Surrogate-model predictions

an ML model of a learned potential run on amorphous Si76Sc24 oxynitride with 11% N finished: density ρ = 2.60 g cm⁻³
ML-r2SCAN and HSE06 run on Mn3Al6Zn2Ga4S20 (I-4, #82) finished: ε∞ = 4.87
ML-r²SCAN run on Cs2SiO2(OH)2 (C2/c, #15) finished: hole effective mass = 13.1 m_e
ML-HSE06 run on MgBMnSiO6 (Cmce, #64) finished: predicted energy gap = 3.28 eV
ML-r2SCAN with HSE06 band edges run on Ag2ZnSiS4 (Pc, #7), substitutional lithium on the zinc site (remark: further charges may be stable) finished: acceptor ionization energy (0/-) = 0.26 eV
ML-r2SCAN with HSE06 band edges run on YPt3 on O-terminated diamond(001) (remark: this method failed a lab check) finished: n-SBH = 3.81 eV
ML-r2SCAN+rVV10 run on Rb3NbS2 (P21, #4) finished: bulk modulus = 15.1 GPa
ML-r2SCAN with HSE06's shift run on amorphous silicon calcium hafnium oxynitride (Si0.73Ca0.17Hf0.1O1.073N0.505) (remark: a learned potential made the glass; this method failed a lab check) finished: predicted Tauc-plot optical bandgap = 4.76 eV
ML-r²SCAN run on YGG garnet, one gallium and one yttrium atom with their lattice sites swapped, charge: 0 finished: E_f (close antisite pair) = 2.80 eV
ML-r2SCAN with HSE06 band edges run on BaLa2O4 (Cmcm), interstitial H, in the growth that favours it most (remark: further charges may be stable) finished: defect formation energy at mid-gap = -0.04 eV
ML-r2SCAN+rVV10 with HSE06 band edges run on L12 CuAu3(100)/orthorhombic BaTiO3(010) (remark: this method failed a lab check) finished: n-SBH = 0.31 eV
ML-r²SCAN run on MgGaGe2 (Cmcm), (131) surface finished: electron work function = 4.17 eV
ML-r2SCAN with HSE06's shift run on amorphous Zr47Hf33Al20 oxynitride with 10% N (remark: a learned potential made the glass; this method failed a lab check) finished: predicted Tauc-plot optical bandgap = 4.20 eV
ML-RPBE run on SrPt3Ge(1 1 0) (Cmcm, #63) finished: E_ads(Cl) from RPBE = -1.43 eV
ML-r²SCAN run on TiAl2CrGa3SbRh (F-43m) finished: plasma frequency ωp = 2.82 eV
ML-r2SCAN with HSE06 band edges run on rubidium trifluorocadmate (Pm-3m, #221), vacant fluorine site (remark: further charges may be stable) finished: acceptor ionization energy (0/-) = 4.70 eV
ML-HSE06 run on TlNbO2Br2 (Amm2, #38) finished: predicted energy gap = 2.66 eV
ML-r2SCAN+rVV10 run on monolayer HfSe2 on Pt(111) finished: unrelaxed separation energy per unit area = 1.07 J/m2
ML-r2SCAN+rVV10 run on TiC(100)/1L WSi2N4 contact finished: unrelaxed separation energy per unit area = 0.40 J/m2
ML-r2SCAN+rVV10 run on amorphous Si51Ba44Al5 oxide (remark: a learned potential made the glass) finished: formation energy = -3.19 eV atom⁻¹
ML-r²SCAN run on K2Mg5SnO8 (R-3m, #166), neutral vacant tin site, tin-rich environment finished: ΔEf = 9.79 eV
ML-r2SCAN+rVV10 run on two-layer AgAlAs2S6 slab (remark: this method failed a lab check) finished: separation energy per unit area = 0.266 J/m2
ML-r²SCAN run on Ir4Ni2B3 (Amm2, #38), neutral vacant nickel site, nickel-rich environment finished: ΔEf = 1.01 eV
ML-r2SCAN+U and PBEsol+U run on Sr4VFe4P7O28 (P21/c) finished: total (electronic + ionic) dielectric constant = 10.9
ML-r²SCAN run on Ru alloyed with Ni (T = 550 K) finished: ΔG_seg (bulk → GB) = -0.38 eV
ML-r2SCAN+U run on ZnNiGa4O8 (R-3m, #166) finished: shear modulus of elasticity = 89 GPa
ML-r²SCAN run on Ba2Sr(BO3)2(01-15) (R-3m, #166), from the bulk band edges finished: E_vac − E_VBM = 4.50 eV
ML-r2SCAN+rVV10 run on CsLiZn2As2(01-12) (P-3m1, #164) finished: E_vac − E_VBM = 3.48 eV
ML-r²SCAN run on amorphous W56Si44 (remark: a learned potential made the glass) finished: density ρ = 12.99 g cm⁻³
ML-r2SCAN+rVV10 run on hexagonal ZnO(11-20) covered by hexagonal Re(10-11), fit 2 (remark: this method failed a lab check) finished: work of separation per unit area = 2.49 J/m2
ML-r²SCAN run on TaPO5(1 1 -2) (P21/c, #14) finished: surface energy γ = 1.01 J/m2
ML-r²SCAN run on A15 wolfram, Si in dilute solid solution finished: solution energy referenced to the solute's elemental chemical potential = 0.19 eV